# ML estimates for known or invented materials

compound, space group, case, functional, remark, result
Ag2MgGeO4, I-4, In on Ge's site, ML-r2SCAN with HSE06 band edges, further charges may be stable, acceptor level (0/-1) above Ev 1.23 eV
In0.0625Al0.9375As0.5P0.5/Ge heterojunction grown on GaAs(001), -, -, ML-HSE06 + spin-orbit coupling, this method failed a lab check, conduction band offset of Ge with respect to In0.0625Al0.9375As0.5P0.5 0.16 eV
In0.75Ga0.25As0.875Sb0.125/In0.75Ga0.25P heterojunction grown on In0.125Ga0.875As(001), -, -, ML-HSE06 + spin-orbit coupling, this method failed a lab check, valence band offset of In0.75Ga0.25As0.875Sb0.125 with respect to In0.75Ga0.25P 0.84 eV
trigonal GeO4Sn3, #157, -, ML-r2SCAN+rVV10, -, estimated electronic band gap 1.41 eV
H21C15N5O18, P21/c, -, ML-r2SCAN+rVV10, -, CBM effective mass 7.9 m_0
KTaO3/PbSnO3 heterojunction grown on NaTaO3(001), -, -, an ML model of a dielectric-dependent hybrid + spin-orbit coupling, this method failed a lab check, valence band offset of KTaO3 with respect to PbSnO3 -0.80 eV
"NiSi2(110)/BaO(100) contact, fit 2", -, -, ML-r2SCAN+rVV10 with HSE06 band edges, this method failed a lab check, n-type barrier height 2.36 eV
monoclinic Br8Cl12Cs3Ga5Rb2, #15, -, ML-r2SCAN+rVV10, -, CBM effective mass 0.55 m_0
monoclinic Ba2HgI6, #14, -, ML-r2SCAN+rVV10, without LO-TO splitting, highest phonon wavenumber at q = 0 (without LO–TO splitting) 141 cm⁻¹
CoAl(110)/Cu2O(111) interface, -, -, ML-r2SCAN+rVV10 with HSE06 band edges, -, n-type barrier height 0.95 eV
monoclinic CoS4Ti2, #12, -, ML-r2SCAN+rVV10, -, enthalpy of formation -1.34 eV/atom
trigonal AlO6PaPd, #149, -, ML-r²SCAN, -, valence-band hole effective mass 2.43 m_0
Fd-3m ZnCr2O4(111) on P-6m2 GaSe(0001), -, -, ML-r2SCAN+rVV10 with HSE06 band edges, -, valence band offset of ZnCr2O4 with respect to GaSe -1.01 eV
rhombohedral Pd36RuSn23, #146, -, ML-r²SCAN, -, estimated electronic band gap 0.00 eV
non-crystalline Ti0.43Si0.33La0.24O1.88, -, -, ML-r²SCAN, a learned potential made the glass, formation energy per atom (ΔEf) -3.18 eV/atom
hexagonal GeInNi3Si, #187, -, ML-r²SCAN, -, shear modulus G 69 GPa
amorphous As30Ge13Sb30Se27, -, -, ML-r²SCAN, a learned potential made the glass, zero-frequency dielectric constant 23.4
RuS2(100) grown on SrTiN2(001), -, -, ML-r2SCAN+rVV10 with HSE06 band edges, -, valence band offset of RuS2 with respect to SrTiN2 -1.36 eV
(401) monoclinic Al7Mn3 surface, #12, -, ML-GGA-PBEsol, -, work function 4.46 eV
Y3Mo/a-SiO2 interface, -, -, ML-r²SCAN, a learned potential made the glass; this method failed a lab check, EWF 3.17 eV
tetragonal BaTiO3(100) grown on SiS2(010), -, -, ML-r2SCAN+rVV10 with HSE06 band edges, -, valence band offset of BaTiO3 with respect to SiS2 0.67 eV
orthorhombic Ni2SnTb6, #71, -, ML-r²SCAN, -, plasma frequency ωp 1.69 eV
(11-2) monoclinic Ag5Pt surface, #12, -, ML-r²SCAN, -, r2SCAN Ead(OH) 0.43 eV
GaAs0.6875P0.3125/GaAs heterojunction grown on In0.125Ga0.875As(001), -, -, ML-HSE06 + spin-orbit coupling, this method failed a lab check, valence band offset of GaAs0.6875P0.3125 with respect to GaAs -0.06 eV
rhombohedral Mo6N14Os3W2, #148, -, ML-HSE, -, estimated electronic band gap 0.00 eV
(001) orthorhombic Ca4Hf3O10 surface, #61, -, ML-r²SCAN, -, surface energy γ 1.16 J/m²
Ca5Si2P6, R3, "(10-10) surface, from the bulk band edges", ML-r2SCAN+rVV10, -, ionization potential (IP) 3.58 eV
tetragonal F6MnNbO5Rb5Zr, #113, -, ML-PBEsol+U, without LO-TO splitting, highest phonon wavenumber at q = 0 (without LO–TO splitting) 764 cm⁻¹
WMoO4, P2/c, (111) surface, ML-r2SCAN+U, -, surface energy γ 1.34 J/m²
Ni(100)/monolayer antimonene junction, -, -, ML-r2SCAN+rVV10 with HSE06 band edges, this method failed a lab check, n-type barrier height 0.94 eV
SrPt/a-SiO2 interface, -, -, ML-r²SCAN, a learned potential made the glass, unrelaxed work of adhesion 1.66 J/m²
trigonal AlEuGaO4, #164, -, ML-r²SCAN, -, enthalpy of formation -2.86 eV/atom